Values estimated by a neural network for known or invented materials (not simulated directly):

ML-r²SCAN+rVV10 with HSE06 band edges run on tetragonal lead titanate (100)/lutetium oxide (110) finished: valence band offset of the film with respect to the substrate = 0.96 eV
ML-DFT (r2SCAN) run on Ti0.67Ca0.18Fe0.15 metallic glass (remark: a learned potential made the glass) finished: mass density = 3.87 g/cc
ML-DFT (r2SCAN) run on RbKZnPH (Cmc21, No. 36) finished: estimated band gap E_g = 1.87 eV
ML-r²SCAN, with HSE06's ε∞ run on Hf2ZrW3O15 (P21/c, No. 14) finished: static dielectric constant ε_0 = 11.1
ML-r²SCAN+rVV10 run on Ba(O2)F3 (P-1, No. 2), (100)-oriented surface finished: ionisation energy = 6.91 eV
ML-hybrid DFT (HSE06) run on Zn2PbO4 (P41) finished: optical permittivity ε_opt = 4.53
ML-r²SCAN+rVV10 run on a-Si0.37B0.27Al0.18Y0.18O1.69 (remark: a learned potential made the glass) finished: energy of formation from the elements = -3.06 eV/atom
ML-r²SCAN+rVV10 with HSE06 band edges run on lead(100)/1L-Bi2Te3 (remark: this method failed a lab check) finished: Schottky barrier height for electrons = -0.73 eV